# ML estimates for materials that may not exist (not simulated directly)

1. R-3m RbDyO2(0001) on Fm-3m CaF2(110): ML-r²SCAN+rVV10 (remark: this method failed a lab check) W$_{sep}$ 0.27 J/m^2
2. ZnTe(110) [F$\bar{4}$3m]/ZnGa$_2$S$_4$(100) [I$\bar{4}$] interface: ML-r²SCAN+rVV10 (remark: this method failed a lab check) W$_{sep}$ 0.39 J/m^2
3. ScB$_{12}$(111) [Fm$\bar{3}$m]/ZnSiN$_2$(100) [Pna2$_1$] interface: ML-r²SCAN+rVV10 (remark: this method failed a lab check) W$_{sep}$ 3.26 J/m^2
4. NaCl(100) [Fm$\bar{3}$m]/Nb$_4$N$_5$(001) [I4/m] interface: ML-r²SCAN+rVV10 (remark: this method failed a lab check) W$_{sep}$ 0.61 J/m^2